The following values are all machine-learning estimates of the named functional's results, rather than calculations or measurements. Some random noise has been added.

The ML-HSE06 number for the trap binding energy (last interstitial only, all species neutral, positive if trapped) of interstitial Au held at a complex of one vacancy and two P on adjoining lattice sites in Si (Fd-3m) is 4.8 eV.
Based on ML-HSE06, the pairwise binding energy for substitutional F on the Ge site and Cu at a site normally held by Ge on neighbouring sites in germanium (remark: all defects neutral) is estimated at 1.7 eV.
For reference, the ML-HSE06 total cluster binding energy for the Ga2C2V cluster in Si (remark: all defects neutral) is 3.40 eV.
Next is an interstitial Sc atom attached to the AsV complex in Si, where ML-HSE06 puts the attachment energy (one extra neutral interstitial joining a neutral cluster, positive if bound) at about 3.56 eV.
Within the ML-HSE06 approximation, the pairwise binding energy for the nearest-neighbour configuration of the Zr_i defect and Zn substituting for Si in SiGe, ordered as zinc blende (the real alloy is random) (remark: all defects neutral) takes the value 2.55 eV.
Property: neutral complex binding energy; system: Ca substituting for Si paired with Mg at a site normally held by Si at nearest-neighbour distance in SiGe, ordered as zinc blende (the real alloy is random); ML-HSE06 value: 0.66 eV.
For one Pd atom in an interstitial position attached to the PV complex in Si (Fd-3m), the trap binding energy (last interstitial only, all species neutral, positive if trapped) at the ML-HSE06 level of theory is 4.1 eV.
The predicted pair binding energy (energy of the isolated neutral defects minus that of the neutral pair) for one Mg atom in place of a host Ge atom immediately neighbouring the Be_Si substitutional defect in SiGe, ordered as zinc blende (the real alloy is random), using ML-HSE06, is about 1.2 eV.
ML-HSE06 predicts the pair binding energy (energy of the isolated neutral defects minus that of the neutral pair) for N occupying one Ge site as a nearest neighbour of an extra vanadium atom between lattice sites in SiGe, ordered as zinc blende (the real alloy is random) to be 3.10 eV.
Checked the ML-HSE06 binding energy (neutral pair relative to its separate neutral parts, positive if bound) for an interstitial S atom next to the Cl interstitial in silicon and got 0.22 eV.
If ML-HSE06 is used for a vacancy with three Sb on neighbouring lattice sites in germanium after capturing the Cr interstitial, the resulting interstitial binding energy (relative to the existing neutral cluster and a distant neutral interstitial, positive if bound) is 2.2 eV.
The entry for the vacancy-centred NSb3V cluster in Ge records the ML-HSE06 total binding energy (fully separated minus clustered, neutral charge states throughout) as about 6.2 eV.
The ML-HSE06 functional places the defect binding energy (pair and separate parts all uncharged, positive means bound) for interstitial Ag next to the Cu interstitial in SiGe, ordered as zinc blende (the real alloy is random) at about 0.8 eV.
ML-HSE06 predicts the interstitial trapping energy for a cluster of four B substituted next to a vacancy in germanium after capturing interstitial S (remark: all defects neutral) to be 4.61 eV.
